Predictions of a model fitted to DFT for known or invented materials.

Calculations on TiMn4Zn2Ge (space group P4/mmm) with ML-r2SCAN yield an enthalpy of formation of -0.16 eV atom⁻¹.
With ML-r2SCAN+rVV10, we obtain for a (10-1) slab of Ca3Sn3Te2Se4 (space group P2_1/m) a surface energy of 0.39 J/m2.